Estimates, from a fitted model

For each compound: ML-estimated band gap [electron volts]; ML-estimated optical dielectric constant; ML-estimated static dielectric constant; ML-estimated melting temperature [kelvins]
Cu3Bi5.4Sb0.6S10I | 0.8, 11.7, 41, 993
Cs2MoBr0.6Cl5.4 | 1.6, 3.34, 6.3, 798
Nd1.9Ho0.1O3 | 4.8, 4.05, 19, 2409
CsAuBr2.75Cl0.25 (I4/mmm, tetragonal) | 1.5, 9.6, 12, 722
Zn2BaS3 (Cmc21, orthorhombic) | 3.4, 5.2, 11, 1522
CdPrCsS3 | 3.1, 4.78, 12, 1423
GaInK2Te4 | 1.6, 6.6, 11, 1051
Li3LaSb2 (P-3m1, trigonal) | 0.57, 12.2, 23, 1440